Output of a DFT surrogate for known or invented materials (not first-principles results)

HfCr3Ge2 (P6_3/mmc), (0001)-oriented surface / an ML model of the study of adsorption in HSE06 (starting from r2SCAN's structures) / adsorption energy of H by HSE06: -1.14 eV
Zn6GaSn (Pmm2), (001) surface / ML-RPBE / adsorption energy of O by RPBE: 0.60 eV
MgBaP2O7 (P3m1), (0001)-oriented surface / an ML model of the study of adsorption in HSE06 (starting from r2SCAN's structures) / adsorption energy of CO by HSE06: -0.09 eV
Na4FeSi3 (I4/mcm), (101)-oriented surface / an ML model of the study of adsorption in HSE06 (starting from r2SCAN's structures) / adsorption energy of H by HSE06: -0.41 eV
Ni3Sb4 (C2/m), (001)-oriented surface / an ML model of the study of adsorption in HSE06+D4 (starting from r2SCAN+rVV10's structures) / adsorption energy of S by HSE06+D4: -0.44 eV
Ti3In5 (P21/m), (001) surface / ML-RPBE / adsorption energy of O by RPBE: -1.13 eV
CaPt4B (P6/mmm), (0001)-oriented surface / ML-RPBE / adsorption energy of CO by RPBE: -1.79 eV
Pd5MgTe (P4/mmm), (001)-oriented surface / ML-RPBE / adsorption energy of H by RPBE: -0.53 eV
Ca2La9Y2S16 (Cm), (11-1)-oriented surface / an ML model of the study of adsorption in HSE06+D4 (starting from r2SCAN's structures) / adsorption energy of H2O by HSE06+D4: -1.11 eV
Li3Zn13 (Amm2), (100)-oriented surface / ML-RPBE / adsorption energy of H by RPBE: 0.15 eV
CaBiAlO4 (P-1), (110)-oriented surface / an ML model of the study of adsorption in HSE06+D4 (starting from r2SCAN's structures) / adsorption energy of H by HSE06+D4: 0.40 eV
Y3Mo4Ga7 (P6_3/mcm), (10-10)-oriented surface / an ML model of the study of adsorption in HSE06 (starting from r2SCAN's structures) / adsorption energy of CO by HSE06: -2.34 eV
ScMgB4 (P6/mmm), (21-31)-oriented surface / an ML model of the study of adsorption in HSE06 (starting from r2SCAN's structures) / adsorption energy of CO by HSE06: -2.00 eV
MnSn7O16 (P2_1/m), (20-1)-oriented surface / ML-RPBE / adsorption energy of Cl by RPBE: 0.46 eV
ZnNiSi4 (R-3m), (01-12)-oriented surface / ML-RPBE / adsorption energy of O by RPBE: -0.44 eV
Ba3AgAu2 (Cmmm), (001)-oriented surface / ML-RPBE / adsorption energy of CO by RPBE: -0.50 eV